CaThO4 (P-1, triclinic) / ML-r2SCAN / hole effective mass: 2.81 m_0
Al4GaN5 (P21, monoclinic) / ML-r2SCAN / shear modulus: 129 GPa
La-terminated X1 oxyorthosilicate-structured La2SiO5(010) covered by Nb(110) / ML-r2SCAN+rVV10 (remark: this method failed a lab check) / ideal work of separation (W_sep): 1.40 J/m²
Fd-3m ZnRh2O4(110) on I-42d ZnSnAs2(110) / ML-r2SCAN+rVV10 (remark: this method failed a lab check) / separation work: 2.29 J/m²
Hg2CdZn2Sn3Te8 (P-4) / ML-r2SCAN+rVV10 / estimated bandgap: 0.45 eV
Rb2Sb2I3Br3 (Cc, monoclinic) / ML-G0W0 with spin-orbit coupling / estimated bandgap: 1.48 eV
RaSiC3 (P21212, orthorhombic), (001) slab / an ML model of the study of adsorption in HSE06 (starting from r2SCAN's structures) / energy of carbon adsorption with the Heyd–Scuseria–Ernzerhof (HSE06) functional: 3.90 eV
scheelite-structured BaWO4(001) covered by Ru(0001) / ML-r2SCAN+rVV10 with HSE06 band edges / electron injection barrier: 2.04 eV
In15Al3Sm2P20 (Cmme, orthorhombic), neutral vacant In site (Va_In), In-rich regime / ML-r2SCAN / E_f: 3.34 eV
amorphous Ni-P-Hf (8 at.% P and 6 at.% Hf, balance Ni) / ML-r2SCAN (remark: a learned potential made the glass) / mass density (ρ): 9.44 g/cm^3
Bi2RbCs (P21/c, monoclinic), Rb hopping between interstitial positions, ion charge: 2, path: the easiest / ML-r2SCAN on a learned potential's paths / diffusion energy barrier: 0.18 eV
Zn4YSr2Si4 (Immm, orthorhombic) / ML-r2SCAN / plasma energy: 3.35 eV
ZnIr2Ti3 (R-3m, rhombohedral) / ML-r2SCAN / enthalpy of formation: -0.71 eV per atom
BiCsF4 (Pbam, orthorhombic), (010) slab, from the bulk band edges / ML-r2SCAN / valence band maximum below the vacuum level: 6.45 eV
Os8Te2Se (C2/m) / ML-HSE06 / estimated bandgap: 0.00 eV
amorphous Se-Zr-As (28 at.% Zr and 25 at.% As, balance Se) / ML-r2SCAN (remark: a learned potential made the glass) / zero-frequency dielectric constant: 19.7
AlGeSe (R-3m, rhombohedral) / ML-GW (G0W0 from r2SCAN) / estimated bandgap: 1.58 eV
U3Tl2Te6 (C2/m, monoclinic), Tl–Te antisite pair, charge: 0 / ML-r2SCAN / antisite pair formation energy (nearby sites): 2.27 eV
amorphous tellurium hafnium tantalum niobium oxide (Te0.48Hf0.3Ta0.12Nb0.1O2.11) / ML-r2SCAN+rVV10 (remark: a learned potential made the glass) / formation energy per atom (E_form): -2.30 eV per atom
BaKO2 (R-3m, rhombohedral) / ML-r2SCAN / hole effective mass: 3.6 m_0
YB12(100) on Na3Sb(0001) / ML-r2SCAN+rVV10 with HSE06 band edges (remark: this method failed a lab check) / electron injection barrier: 0.05 eV
VTaBaO6 (P3, trigonal), temperature: 300 / ML-r2SCAN / isotope-pure κph at T = 300 K, averaged over directions (BTE, r2SCAN): 2.39 W/m-K
a-Zr0.7Mg0.3O1.7/4H-SiC heterojunction / ML-r2SCAN with hybrid band edges (remark: a learned potential made the glass; this method failed a lab check) / conduction band offset (CBO, the insulator relative to the semiconductor): 0.46 eV
amorphous Li41B33Co26 oxide / ML-r2SCAN (remark: a learned potential made the glass) / zero-frequency dielectric constant: 8.1
Ti2Pd/Si(111) metal-semiconductor junction / ML-r2SCAN with HSE06 band edges (remark: this method failed a lab check) / electron injection barrier: 0.31 eV
Cd5Te2S2O (P-4m2, tetragonal) / ML-r2SCAN / isotope-pure κph at T = 300 K, averaged over directions (BTE, r2SCAN): 2.49 W/m-K
amorphous Ga39Se25Sc21Zn15 oxide / ML-r2SCAN+rVV10 (remark: a learned potential made the glass) / formation energy per atom (E_form): -2.12 eV per atom
ReCr (Pm-3m, cubic) / ML-r2SCAN+rVV10 / shear modulus: 154 GPa
C2HK5O4 (P4/ncc, tetragonal) / ML-HSE06 / estimated bandgap: 4.91 eV
TlBa2Cu2AmO7 (Pmm2) / ML-r2SCAN+rVV10, from the Fermi surface / directionally averaged Drude plasma energy: 1.52 eV
Zn2Sr2O2SeS (P3m1, trigonal), N substituting for Se (N_Se), under the most favorable growth conditions for the defect / ML-r2SCAN with HSE06 band edges (remark: further charges may be stable) / midgap formation energy: 2.11 eV
Pt5V6Nb (Cmmm, orthorhombic) / ML-r2SCAN / estimated bandgap: 0.00 eV